{"compound": "ThN(111) (Fm-3m)/LiAlGe(110) (F-43m) interface", "method": "ML-r2SCAN+rVV10", "smallest cross-interface atomic separation [angstrom]": 2.7}
{"compound": "YB2(10-11) (P6/mmm)/LaS(100) (Fm-3m) interface", "method": "ML-r2SCAN+rVV10", "smallest cross-interface atomic separation [angstrom]": 2.5}
{"compound": "Ir(111) (Fm-3m)/MgSe2(100) (Pa-3) interface", "method": "ML-r2SCAN+rVV10", "smallest cross-interface atomic separation [angstrom]": 2.4}
{"compound": "CaGa2As2(11-20) (R-3m)/BaCu2Se2(100) (Pnma) interface, lattice match 2", "method": "ML-r2SCAN+rVV10", "smallest cross-interface atomic separation [angstrom]": 2.4}
{"compound": "F-43m ZnTe(111)A on P4/nmm BiOCl(001)", "method": "ML-r2SCAN+rVV10", "smallest cross-interface atomic separation [angstrom]": 2.9}
{"compound": "GeO2(100) (P42/mnm)/MgSiAs2(001) (I-42d) interface", "method": "ML-r2SCAN+rVV10", "smallest cross-interface atomic separation [angstrom]": 1.8}
{"compound": "C2/c Cu6Sn5(100) on Fm-3m NaCl(100), fit 2", "method": "ML-r2SCAN+rVV10", "smallest cross-interface atomic separation [angstrom]": 2.6}
{"compound": "Zr5Te4(110) (I4/m)/Pr2O2S(0001) (P-3m1) interface", "method": "ML-r2SCAN+rVV10", "smallest cross-interface atomic separation [angstrom]": 2.1}